{"formula": "orthorhombic AgAl4YPrSr2", "sg": "Amm2", "xc": "ML-DFT (r2SCAN)", "remark": "4f levels left out", "estimated band-gap energy [eV]": 0.0}